Surrogate-model predictions for known or invented materials (not calculations):

Calculations on amorphous Ge7Se57Te36 with ML-r2SCAN+rVV10 (remark: a learned potential made the glass) yield an average bond distance of 2.539 angstrom.